rhombohedral GdZnAsS (space group R-3m) | ML-HSE06 | magnetic moment per atom 0.000 μ_B/atom
hexagonal YbIn7Ga13As42 (space group P-6m2) | ML-r2SCAN | magnetic moment per atom 0.000 μ_B/atom
Mo6GeSi (space group Pm-3) | ML-r2SCAN | magnetic moment per atom 0.000 μ_B/atom
TiInC (space group Cmmm) | ML-r2SCAN | magnetic moment per atom 0.000 μ_B/atom